Estimated by a model fitted to DFT

crystal  case  theory  migration barrier [eV]
β-Ga2O3  C_i diffusion, +2 charge state  estimated HSE06  1.31